## InBAs2S8 (P2_1)
ML-r2SCAN+rVV10 results
compression modulus: 16.6 GPa

## HfSiS/1L-ZrNCl junction
ML-r2SCAN+rVV10 results
work of separation without relaxation: 0.24 J m⁻²

## Y0.5Bi0.5Al0.25In0.75O3/NaSbO3 heterojunction, (001) orientation, at the in-plane lattice constant of SrTiO3
an ML model of a dielectric-dependent hybrid + SOC results
remark: this method failed a lab check
conduction band offset E_c(NaSbO3) − E_c(Y0.5Bi0.5Al0.25In0.75O3): -2.45 eV

## Pt (111)/1L-MoSe2 junction
ML-r2SCAN+rVV10 results
work of separation without relaxation: 1.09 J m⁻²

## Hf5Sn3 (P63/mcm), (21-30) surface
ML-r²SCAN results
surface energy per unit area: 1.65 J m⁻²

## Ni2As (Fm-3m), (110) face
ML-RPBE results
RPBE-calculated hydrogen adsorption energy ΔE_H*: -0.32 eV

## ZnSe/AlAs0.8125Sb0.1875 on In0.375Ga0.625P(001)
ML-HSE06 + SOC results
remark: this method failed a lab check
conduction band offset E_c(AlAs0.8125Sb0.1875) − E_c(ZnSe): -0.02 eV

## CaSc11Al8Zn2Ni2 (P4/mmm)
ML-r²SCAN results
room-temperature resistivity: 40.0 micro-ohm cm

## P6/mmm SrAg5(10-10) on P-4m2 Si3Ge(210) [diamond structure (310)]
ML-r2SCAN+rVV10 results
remark: this method failed a lab check
work of separation: 1.88 J m⁻²

## Rb3Co3SnO4F8 (P2_12_12_1)
ML-r²SCAN results
estimated energy gap: 1.08 eV

## Zn3Ag5B5Pb2Se15 (P-1)
ML-r2SCAN+rVV10 results
isotropic average of the lattice thermal conductivity tensor at 300 K without isotopic disorder (phonon Boltzmann equation, r2SCAN meta-GGA): 0.35 W/m-K

## VFe6Sn (R-3m), (0001) surface
ML-r²SCAN results
electron work function: 4.51 eV

## YPd3–GaN (0001) interface
ML-r2SCAN with HSE06 band edges results
remark: this method failed a lab check
n-type SBH: 1.30 eV

## NaCaS2 (R-3m)
ML-r²SCAN results
high-frequency dielectric constant: 4.29

## TbIn3F6 (R3), (2-1-13) surface, from the bulk band edges
ML-HSE06 results
remark: 4f levels left out
IP: 5.45 eV

## Ba4CoFeTi2Sn2N6 (P-4m2)
ML-r²SCAN results
estimated energy gap: 0.00 eV